Mg3FeInN4 (space group Pmna) was studied in ML-HSE06, where its estimated band gap with spin-orbit coupling equals 2.2 eV.